Compound & Space group & Functional & Remark & Estimated band gap [eV] \\
\hline
triclinic Ga32Zn15Au & P1, triclinic & ML-HSE06 & - & 0.00 \\
hexagonal Ca3BO3As & P63/mmc, hexagonal & ML-HSE06 with spin-orbit coupling & - & 2.98 \\
monoclinic Al10Ra3GeO20 & C2/m, monoclinic & ML-HSE06 & - & 5.90 \\
RbFe(TiO3)2 & R-3 & ML-HSE06 & - & 3.95 \\
rhombohedral Hg3Ga2Cs4I2Br3 & R3m, rhombohedral & ML-HSE06 & - & 0.08 \\
Sr6Zn2NiSb3N3 & P4/nbm & ML-HSE06 & - & 0.07 \\
monoclinic YPC2 & C2/c, monoclinic & ML-HSE06 & - & 1.06 \\
orthorhombic Pd2MgCa3Se8 & Imma, orthorhombic & ML-HSE06 & - & 0.00 \\
monoclinic Sr3SScO6 & C2/c, monoclinic & ML-HSE06 & - & 3.11 \\
NdAlO3 & I4/mcm & ML-HSE06 & 4f levels left out & 5.21 \\
orthorhombic ThAuKSe3 & Cmcm, orthorhombic & ML-HSE06 & - & 2.41 \\
tetragonal Ba5B4MoO14 & P4/mnc, tetragonal & ML-HSE06 & - & 3.40 \\